ML estimates for materials that may not exist:

Compound  Space group  Functional  Result
CsAuCl₃ (112) [I4/mmm] on top of ScF₃ (110) [Pm-3m]  -  ML-r²SCAN+rVV10 with HSE06 band edges  VBO (CsAuCl₃ − ScF₃) 4.61 eV
BaSi₂ON₂  P-3m1  ML-r2SCAN meta-GGA  shear modulus 70 GPa